Estimates, from a fitted model

ML-estimated maximum zone-centre phonon frequency [cm⁻¹]:
PbLi<sub>2</sub>Cl<sub>4</sub>: 280
Zr<sub>3</sub>B<sub>2</sub>: 660
YAl<sub>3</sub>Fe<sub>0.02</sub>B<sub>3.98</sub>O<sub>12</sub>: 1400
SiClN: 1000
CeMnCO (P4/nmm): 750
HfCa<sub>6</sub>S<sub>8</sub>: 350
K2NCBr5: 1400
CuGaSN: 670
Nb<sub>2</sub>KO<sub>4</sub>: 710
ordered W<sub>0.5</sub>Mo<sub>0.5</sub>O<sub>2</sub>: 730
NiY<sub>2</sub>O<sub>4</sub>: 720
Sr2KClO6: 930
RhCo<sub>8</sub>S<sub>8</sub>: 380
EuCs<sub>4</sub>Te<sub>6</sub>P<sub>3</sub>S<sub>5</sub>: 540
monoclinic Pd<sub>2</sub>CuBr (P2<sub>1</sub>/c, No. 14): 190
Nd<sub>2</sub>Sn<sub>2</sub>O<sub>6.8</sub>S<sub>0.2</sub>: 720